{"compound": "amorphous Al91B9 oxynitride with 23% N", "method": "ML-r²SCAN+rVV10", "remark": "a learned potential made the glass", "formation energy [eV/atom]": -2.69}
{"compound": "amorphous As9Bi77Se14", "method": "ML-r²SCAN+rVV10", "remark": "a learned potential made the glass", "formation energy [eV/atom]": -0.02}
{"compound": "amorphous Hf0.58Zr0.23Ta0.19O2.095", "method": "ML-r²SCAN+rVV10", "remark": "a learned potential made the glass", "formation energy [eV/atom]": -3.57}
{"compound": "amorphous Zn0.45B0.36Zr0.12Si0.07O1.37", "method": "ML-r²SCAN+rVV10", "remark": "a learned potential made the glass", "formation energy [eV/atom]": -2.37}
{"compound": "amorphous Ir79Ta15Mo6", "method": "ML-r2SCAN", "remark": "a learned potential made the glass", "formation energy [eV/atom]": -0.17}
{"compound": "amorphous Sb11P6S83", "method": "ML-r²SCAN+rVV10", "remark": "a learned potential made the glass", "formation energy [eV/atom]": -0.03}
{"compound": "amorphous Au16B20P3Zr61", "method": "ML-r2SCAN", "remark": "a learned potential made the glass", "formation energy [eV/atom]": -0.41}
{"compound": "amorphous B0.76Si0.17Zr0.07O1.62", "method": "ML-r²SCAN+rVV10", "remark": "a learned potential made the glass", "formation energy [eV/atom]": -2.69}
{"compound": "amorphous Hf0.64Ge0.25Bi0.11O1.945", "method": "ML-r²SCAN+rVV10", "remark": "a learned potential made the glass", "formation energy [eV/atom]": -2.99}
{"compound": "amorphous C46Ta54 at 2.722 g/cm³", "method": "ML-r²SCAN+rVV10", "remark": "a learned potential made the glass", "formation energy [eV/atom]": -0.04}
{"compound": "amorphous H11Si84W5 (ρ = 2.265 g/cm³)", "method": "ML-r²SCAN+rVV10", "remark": "a learned potential made the glass", "formation energy [eV/atom]": 0.25}
{"compound": "amorphous Zn38Al32Ta30 oxide", "method": "ML-r²SCAN+rVV10", "remark": "a learned potential made the glass", "formation energy [eV/atom]": -2.66}
{"compound": "amorphous As52Ge18Se30", "method": "ML-r²SCAN+rVV10", "remark": "a learned potential made the glass", "formation energy [eV/atom]": 0.00}
{"compound": "amorphous B–H (79 at.% B and 21 at.% H, ρ = 1.766 g/cm³)", "method": "ML-r²SCAN+rVV10", "remark": "a learned potential made the glass", "formation energy [eV/atom]": 0.15}
{"compound": "amorphous Si0.64La0.27Ca0.09OxNy (N/(N+O) = 0.22)", "method": "ML-r²SCAN+rVV10", "remark": "a learned potential made the glass", "formation energy [eV/atom]": -2.82}
{"compound": "amorphous Ge44As31Te25", "method": "ML-r²SCAN+rVV10", "remark": "a learned potential made the glass", "formation energy [eV/atom]": 0.10}
{"compound": "amorphous In9Sb46Se15Te30", "method": "ML-r²SCAN+rVV10", "remark": "a learned potential made the glass", "formation energy [eV/atom]": -0.06}
{"compound": "amorphous Zn0.57Bi0.23W0.2O1.515", "method": "ML-r²SCAN+rVV10", "remark": "a learned potential made the glass", "formation energy [eV/atom]": -1.73}
{"compound": "amorphous Te0.59Zr0.25Si0.16O2", "method": "ML-r²SCAN+rVV10", "remark": "a learned potential made the glass", "formation energy [eV/atom]": -2.01}
{"compound": "amorphous W52Zr14Al30Cu4", "method": "ML-r2SCAN", "remark": "a learned potential made the glass", "formation energy [eV/atom]": 0.12}
{"compound": "amorphous Ga0.46In0.39Zn0.15O1.425", "method": "ML-r²SCAN+rVV10", "remark": "a learned potential made the glass", "formation energy [eV/atom]": -1.85}
{"compound": "amorphous In22Sn31Te36Ti11", "method": "ML-r²SCAN+rVV10", "remark": "a learned potential made the glass", "formation energy [eV/atom]": -0.15}
{"compound": "amorphous B10P12Si78", "method": "ML-r2SCAN", "remark": "a learned potential made the glass", "formation energy [eV/atom]": 0.19}
{"compound": "amorphous Ge57S22Se21", "method": "ML-r²SCAN+rVV10", "remark": "a learned potential made the glass", "formation energy [eV/atom]": -0.08}
{"compound": "amorphous B11Fe76Si13", "method": "ML-r2SCAN", "remark": "a learned potential made the glass", "formation energy [eV/atom]": -0.03}
{"compound": "amorphous Hf0.63Ti0.21Ta0.08Si0.08O2.04", "method": "ML-r²SCAN+rVV10", "remark": "a learned potential made the glass", "formation energy [eV/atom]": -3.52}
{"compound": "amorphous Al29Mo40W31", "method": "ML-r2SCAN", "remark": "a learned potential made the glass", "formation energy [eV/atom]": 0.15}
{"compound": "amorphous Ag24Se45Te31", "method": "ML-r²SCAN+rVV10", "remark": "a learned potential made the glass", "formation energy [eV/atom]": 0.04}
{"compound": "amorphous Mo21Nb10Ta16Zn53", "method": "ML-r2SCAN", "remark": "a learned potential made the glass", "formation energy [eV/atom]": 0.12}
{"compound": "amorphous C6In44Zr50 (ρ = 2.292 g/cm³)", "method": "ML-r²SCAN+rVV10", "remark": "a learned potential made the glass", "formation energy [eV/atom]": -0.17}
{"compound": "amorphous Hf71La24Al5 oxynitride with 18% N", "method": "ML-r²SCAN+rVV10", "remark": "a learned potential made the glass", "formation energy [eV/atom]": -3.34}
{"compound": "amorphous Si38Sn37Zn15In10 oxide", "method": "ML-r²SCAN+rVV10", "remark": "a learned potential made the glass", "formation energy [eV/atom]": -2.18}